ML-HSE06 with spin–orbit coupling gives the Ga₀.₈₁₂₅In₀.₁₈₇₅As/GaP₀.₅As₀.₅ heterojunction, strained to InP (001) (remark: this method failed a lab check) a valence band lineup (In₀.₁₈₇₅Ga₀.₈₁₂₅As measured from GaAs₀.₅P₀.₅) of 0.04 eV.